{"compound": "orthorhombic W2Al4Hf5O18", "space_group": "Cccm, orthorhombic", "method": "ML-r²SCAN+U", "θD (from mean phonon frequency) [K]": 765}
{"compound": "trigonal Cs2PtTeO6", "space_group": "P-3m1, trigonal", "method": "ML-DFT (r2SCAN)", "energy of formation including the spin-orbit interaction [eV atom⁻¹]": -1.27}
{"compound": "LuCu6Ta7O22", "space_group": "P-1", "method": "ML-r²SCAN+U", "vibrational Helmholtz free energy at 50 K [meV per atom]": 61.4}
{"compound": "I41/a SrMoO4 (001)/Imma SiB3 (110) heterointerface", "method": "ML-r²SCAN+rVV10 with HSE06 band edges", "ΔEc (film relative to the substrate) [eV]": -0.70}